Surrogate-model predictions

| compound | symmetry | system | method | remark | result |
|---|---|---|---|---|---|
| rutile GeO2 | - | complex of Cl at an interstitial site and Mn at an interstitial site (Cl(i)–Mn(i)) | ML-HSE06 hybrid DFT | shallow levels aren't counted | (2+/+) defect level below the bottom of the conduction band 1.17 eV |
| ferroelectric orthorhombic HfO2 | - | complex of a C atom occupying an O lattice site and a Re atom occupying a Hf lattice site (C(O)–Re(Hf)) | surrogate HSE06 hybrid DFT | shallow levels aren't counted | (0/-) defect level below the bottom of the conduction band 2.57 eV |
| anatase TiO2 | - | complex of a Sc atom occupying a Ti lattice site and a Ti vacancy (Sc(Ti)–V(Ti)) | ML-HSE06 hybrid DFT | shallow levels aren't counted | (+/0) defect level below the bottom of the conduction band 2.69 eV |
| beta-Si3N4 | P63/m | Mn on Si's site next to Sn on Si's site | ML-predicted HSE06 hybrid DFT | shallow levels aren't counted | (-/2-) defect level below the bottom of the conduction band 2.42 eV |
| monoclinic ZrO2 | - | complex of a Sn atom occupying a Zr lattice site and a native O interstitial (Sn(Zr)–O(i)) | surrogate HSE06 hybrid DFT | shallow levels aren't counted | (2+/+) defect level below the bottom of the conduction band 4.19 eV |
| ZB InP | - | complex of a Ga atom occupying a P lattice site and a Se atom occupying a P lattice site (Ga(P)–Se(P)) | estimated HSE06 hybrid DFT | shallow levels aren't counted | (+/0) defect level below the bottom of the conduction band 0.75 eV |
| α-Al2O3 | R-3c, No. 167 | complex of an As atom occupying an Al lattice site and a Sn atom occupying an Al lattice site (As(Al)–Sn(Al)) | ML-HSE06 hybrid DFT | shallow levels aren't counted | (-/3-) defect level below the bottom of the conduction band 1.66 eV |
| 4H-SiC | - | complex of a Nb atom occupying a C lattice site and a native Si interstitial (Nb(C)–Si(i)) | estimated HSE06 hybrid DFT | shallow levels aren't counted | (2+/+) defect level below the bottom of the conduction band 1.54 eV |
| wurtzite AlN | P63mc, No. 186 | complex of a Ga atom occupying an Al lattice site and C at an interstitial site (Ga(Al)–C(i)) | ML-estimated HSE06 hybrid DFT | shallow levels aren't counted | (+/0) defect level below the bottom of the conduction band 3.19 eV |
| diamond (C) | - | complex of a substitutional P impurity and a substitutional Se impurity (P(C)–Se(C)) | ML-predicted HSE06 hybrid DFT | shallow levels aren't counted | (3+/2+) defect level below the bottom of the conduction band 4.1 eV |
| sinoite (Si2N2O) | - | complex of an Al atom occupying a Si lattice site and a Sc atom occupying a Si lattice site (Al(Si)–Sc(Si)) | surrogate HSE06 hybrid DFT | shallow levels aren't counted | (-/2-) defect level below the bottom of the conduction band 4.53 eV |
| bixbyite In2O3 | - | complex of a Mo atom occupying an In lattice site and H at an interstitial site (Mo(In)–H(i)) | ML-predicted HSE06 hybrid DFT | shallow levels aren't counted | (3+/2+) defect level below the bottom of the conduction band 0.62 eV |
| diamond cubic Si | Fd-3m | In on Si's site next to Zn on Si's site | ML-estimated HSE06 hybrid DFT | shallow levels aren't counted | (+/0) defect level below the bottom of the conduction band 1.13 eV |
| HfZrO4 | Pc | Ga on Hf's site next to Ta on Zr's site, an ordered alloy | ML-estimated HSE06 hybrid DFT | shallow levels aren't counted | (+/0) defect level below the bottom of the conduction band 4.9 eV |
| zinc-blende GaAs | - | complex of Ni at an interstitial site and Ni at an interstitial site (Ni(i)–Ni(i)) | ML-HSE06 hybrid DFT | shallow levels aren't counted | (2+/+) defect level below the bottom of the conduction band 1.26 eV |
| monoclinic Ga2O3 | - | complex of a Sr atom occupying a Ga lattice site and a native Ga interstitial (Sr(Ga)–Ga(i)) | ML-HSE06 hybrid DFT | shallow levels aren't counted | (2+/0) defect level below the bottom of the conduction band 0.15 eV |
| cuprite Cu2O | - | complex of a Sc atom occupying a Cu lattice site and a W atom occupying a Cu lattice site (Sc(Cu)–W(Cu)) | surrogate HSE06 hybrid DFT | shallow levels aren't counted | (2+/+) defect level below the bottom of the conduction band 1.22 eV |
| alpha-Ge | - | complex of a substitutional Cl impurity and H at an interstitial site (Cl(Ge)–H(i)) | estimated HSE06 hybrid DFT | shallow levels aren't counted | (2+/+) defect level below the bottom of the conduction band 0.36 eV |
| periclase (MgO) | - | complex of a Zn atom occupying a Mg lattice site and a Mg vacancy (Zn(Mg)–V(Mg)) | ML-estimated HSE06 hybrid DFT | shallow levels aren't counted | (0/-) defect level below the bottom of the conduction band 5.33 eV |
| alpha-quartz SiO2 | - | complex of a Ca atom occupying a Si lattice site and a Si vacancy (Ca(Si)–V(Si)) | ML-HSE06 hybrid DFT | shallow levels aren't counted | (4-/6-) defect level below the bottom of the conduction band 1.36 eV |
| 2H-MoS2 | - | complex of an Al atom occupying a Mo lattice site and a Be atom occupying a Mo lattice site (Al(Mo)–Be(Mo)) | ML-HSE06 hybrid DFT | shallow levels aren't counted | (2-/3-) defect level below the bottom of the conduction band 0.34 eV |
| bromellite (BeO) | - | complex of a Sc atom occupying a Be lattice site and a Be vacancy (Sc(Be)–V(Be)) | ML-estimated HSE06 hybrid DFT | shallow levels aren't counted | (2+/+) defect level below the bottom of the conduction band 9.25 eV |
| tetragonal TiSrO3 | I4/mcm, No. 140 | complex of a S atom occupying an O lattice site and K at an interstitial site (S(O)–K(i)) | surrogate HSE06 hybrid DFT | shallow levels aren't counted | (5+/3+) defect level below the bottom of the conduction band 2.18 eV |
| 2H-WS2 | P63/mmc | Sr on W's site next to interstitial Fe | ML-predicted HSE06 hybrid DFT | shallow levels aren't counted | (0/-) defect level below the bottom of the conduction band 0.33 eV |